Surrogate-model predictions

Task: estimate the estimated r2SCAN+rVV10 result for Fe (110) in contact with TaN-terminated TaN (0001) (ε-TaN structure) (remark: this method has passed no lab check, and failed one on pairs that react).
Answer: work of interfacial separation per unit area 3.14 J/m^2

Q: What does estimated r2SCAN+rVV10 give for Pm-3m BaZrO3(110) on R-3c InF3(01-12)?
A: The interface separation energy is 2.13 J/m^2.